Machine-learning estimates, not calculations

Within ML-estimated r2SCAN+rVV10, CsCl-type NdHg (111) on a 1T-PtTe2 (0001) substrate is found to have a W_sep of 1.63 J/m².

cubic RuAl (110) on a hexagonal Mg (10-11) substrate was studied in ML-estimated r2SCAN+rVV10, where its W_sep equals 2.71 J/m².

Within ML-estimated r2SCAN+rVV10, hexagonal GaN (0001)B on a cubic C (111) substrate is found to have a W_sep of 5.17 J/m².

Pm-3m YMg(110) on P-31m Ta2N(0001) was studied in ML-estimated r2SCAN+rVV10, where its W_sep equals 3.59 J/m².

Within ML-estimated r2SCAN+rVV10, P4/mmm NbIr(100) on P6/mmm YbSi2(11-21) is found to have a W_sep of 4.55 J/m².

monoclinic Nb6C5 (110) on a trigonal Ta2C (0001) substrate was studied in ML-estimated r2SCAN+rVV10, where its W_sep equals 4.48 J/m².

Within ML-estimated r2SCAN+rVV10, P4/mmm MnIr(110) on P63mc BeO(10-10) (remark: this method failed a lab check: work of separation) is found to have a W_sep of 1.42 J/m².

Pnma TiSi(001) on Fm-3m Rb2TeCl6(111) was studied in ML-estimated r2SCAN+rVV10 (remark: this method failed a lab check: work of separation), where its W_sep equals 0.93 J/m².

Within ML-estimated r2SCAN+rVV10, fcc Co (111) on a cubic MgPd (111) substrate is found to have a W_sep of 2.85 J/m².

Within ML-estimated r2SCAN+rVV10, hexagonal WN (10-10) on a hexagonal YCu5 (11-21) substrate is found to have a W_sep of 2.45 J/m².

Within ML-estimated r2SCAN+rVV10, Os (0001)/V-terminated VB2 (0001) (remark: this method has passed no lab check, and failed one on pairs that react) is found to have a W_sep of 6.11 J/m².

Fm-3m Pt(100) on Pnma LaInO3(001) was studied in ML-estimated r2SCAN+rVV10 (remark: this method failed a lab check: work of separation), where its W_sep equals 2 J/m².